Values estimated by a neural network:

ML-r²SCAN gives Eu<sub>3</sub>Pt<sub>2</sub> (R-3) a mean sound speed of 1.6 km/s.
ML-r²SCAN gives SrBaGeO<sub>4</sub> (P2<sub>1</sub>2<sub>1</sub>2<sub>1</sub>) a volume of 16 Å³/atom.
ML-r²SCAN predicts that La<sub>18</sub>Y<sub>6</sub>Ir<sub>9</sub>Rh<sub>3</sub>Au<sub>4</sub> (P2<sub>1</sub>/m) has a cohesive energy with spin-orbit coupling of 5.3 eV/atom.
ML-r²SCAN predicts that CaCd<sub>3</sub>O<sub>4</sub> (I-4) has a reflectance below the gap of 0.13.